Estimates for ideal, clean interfaces

According to ML-r2SCAN+rVV10, CsCl-type LiTl(110) on cubic rubidium germanium iodide (110) (remark: this method failed a lab check: work of separation) has a work of separation of 0.4 J/m².

According to ML-r2SCAN+rVV10, Fm-3m NaF(100) on F-43m DyNiSb(100) has a work of separation of 0.6 J/m².

At the ML-r2SCAN+rVV10 level, cubic yttrium hexaboride (110) on cubic lanthanum tristannide (110) shows a work of separation of 1.7 J/m².

At the ML-r2SCAN+rVV10 level, Fm-3m Al(110) on P4/nmm LaSF(101) (remark: this method failed a lab check: work of separation) shows a work of separation of 0.8 J/m².

According to ML-r2SCAN+rVV10, hexagonal tantalum diboride (10-12) on tetragonal titanium trialuminide (001) has a work of separation of 3.8 J/m².

At the ML-r2SCAN+rVV10 level, P63/mmc AuSn(10-10) on Pm-3m LaMg(100) shows a work of separation of 2.5 J/m².

According to ML-r2SCAN+rVV10, hexagonal Zr<sub>3</sub>Al<sub>3</sub>C<sub>5</sub>(0001) on orthorhombic platinum silicide (101) has a work of separation of 2.9 J/m².

According to ML-r2SCAN+rVV10, hexagonal titanium(0001) on monoclinic magnesium tungstate (110) (remark: this method failed a lab check: work of separation) has a work of separation of 3 J/m².